Within ML-r²SCAN, Pb2MnInO6 [P21/c] (remark: without LO-TO splitting) is found to have a highest optical phonon frequency at Γ of 640 cm⁻¹.